the interface of In₀.₁₂₅Al₀.₁₂₅Ga₀.₇₅Sb with In₀.₆₈₇₅Al₀.₃₁₂₅As, (001) orientation, at the in-plane lattice constant of GaSb was studied in ML-HSE06 + spin-orbit coupling (remark: this method failed a lab check), where its conduction-band edge of In₀.₆₈₇₅Al₀.₃₁₂₅As above that of In₀.₁₂₅Al₀.₁₂₅Ga₀.₇₅Sb equals -0.57 eV.
Within ML-HSE06 + spin-orbit coupling, the interface of GaSb with Al₀.₇₅Ga₀.₂₅As₀.₃₇₅Sb₀.₆₂₅, (001) orientation, at the in-plane lattice constant of GaSb (remark: this method failed a lab check) is found to have a conduction-band edge of Al₀.₇₅Ga₀.₂₅As₀.₃₇₅Sb₀.₆₂₅ above that of GaSb of 0.24 eV.